Surrogate-model predictions for possibly hypothetical materials (not simulated directly)

- ScPd on 6H-SiC(000-1): ML-r²SCAN with HSE06 band edges (remark: this method failed a lab check) n-type Schottky barrier 1.51 eV
- ZrNi in contact with aluminum nitride (000-1): ML-r²SCAN with HSE06 band edges (remark: this method failed a lab check) n-type Schottky barrier 2.10 eV
- niobium trialuminide in contact with silicon(110): ML-r²SCAN with HSE06 band edges (remark: this method failed a lab check) n-type Schottky barrier 0.43 eV
- iridium ditelluride in contact with gallium nitride (0001): ML-r²SCAN with HSE06 band edges (remark: this method failed a lab check) n-type Schottky barrier 0.50 eV
- rhodium silicide in contact with 6H-SiC(0001): ML-r²SCAN with HSE06 band edges (remark: this method failed a lab check) n-type Schottky barrier 1.36 eV
- nitinol in contact with H-terminated diamond(100): ML-r²SCAN with HSE06 band edges (remark: this method failed a lab check) n-type Schottky barrier 4.55 eV
- erbium monosilicide in contact with 6H-SiC(0001): ML-r²SCAN with HSE06 band edges (remark: this method failed a lab check; 4f levels left out) n-type Schottky barrier 0.89 eV
- pentamolybdenum trisilicide in contact with SiGe(100): ML-r²SCAN with HSE06 band edges (remark: this method failed a lab check) n-type Schottky barrier 0.72 eV
- NbCo2 in contact with silicon(111): ML-r²SCAN with HSE06 band edges (remark: this method failed a lab check) n-type Schottky barrier 0.49 eV
- Sc3In in contact with silicon(100), with segregated S: ML-r²SCAN with HSE06 band edges (remark: this method failed a lab check) n-type Schottky barrier 0.16 eV
- MgIr2 in contact with 6H-SiC(000-1): ML-r²SCAN with HSE06 band edges (remark: this method failed a lab check) n-type Schottky barrier 0.85 eV
- CuAl2 on 4H-SiC(000-1): ML-r²SCAN with HSE06 band edges (remark: this method failed a lab check) n-type Schottky barrier 2.34 eV